Machine-learning estimates, not calculations

compound; space group; system; functional; result
4H-CSi; -; (P_Si–Be_i) defect complex; ML-predicted DFT-HSE06; Eb (isolated defects minus complex) for P_Si[+] + Be_i[0] → (P_Si-Be_i)[+] 0.29 eV
anatase TiO2; I41/amd; Al on Ti's site next to Be on Ti's site; surrogate DFT-HSE06; Eb (isolated defects minus complex) for Al_Ti[0] + Be_Ti[+] → (Al_Ti-Be_Ti)[+] 0.94 eV
o-HfO2; Pca2_1; (Nb_Hf–Si_Hf) defect complex; surrogate DFT-HSE06; Eb (isolated defects minus complex) for Nb_Hf[3-] + Si_Hf[2-] → (Nb_Hf-Si_Hf)[5-] -0.43 eV
sapphire (Al2O3); -; (Fe_Al–P_O) defect complex; ML-DFT-HSE06; Eb (isolated defects minus complex) for neutral defects 1.24 eV
bixbyite In2O3; -; (Ba_In–Ga_In) defect complex; estimated DFT-HSE06; Eb (isolated defects minus complex) for Ba_In[0] + Ga_In[0] → (Ba_In-Ga_In)[0] 0.63 eV
monoclinic ZrO2; P21/c; Ba on Zr's site next to Mn on Zr's site; ML-predicted DFT-HSE06; Eb (isolated defects minus complex) for Ba_Zr[0] + Mn_Zr[0] → (Ba_Zr-Mn_Zr)[0] 1.03 eV
α-quartz O2Si; -; (Al_Si–V_Si) defect complex; estimated DFT-HSE06; Eb (isolated defects minus complex) for Al_Si[-] + V_Si[2-] → (Al_Si-V_Si)[3-] -0.62 eV
wurtzite GaN; P63mc; Ca on Ga's site next to interstitial N; ML-predicted DFT-HSE06; Eb (isolated defects minus complex) for Fermi energy at the conduction band edge -0.18 eV
Si-I; -; (Au_Si–Au_Si) defect complex; surrogate DFT-HSE06; Eb (isolated defects minus complex) for neutral defects 1.57 eV
wurtzite ZnO; P63mc; Na on Zn's site next to Sc on Zn's site; ML-predicted DFT-HSE06; Eb (isolated defects minus complex) for Fermi energy at mid-gap 0.55 eV
cassiterite (O2Sn); -; (Mg_Sn–Zn_Sn) defect complex; ML-estimated DFT-HSE06; Eb (isolated defects minus complex) for Mg_Sn[2-] + Zn_Sn[2-] → (Mg_Sn-Zn_Sn)[4-] -1.52 eV
wurtzite AlN; -; (Cl_N–H_i) defect complex; ML-predicted DFT-HSE06; Eb (isolated defects minus complex) for Cl_N[0] + H_i[-] → (Cl_N-H_i)[-] 0.52 eV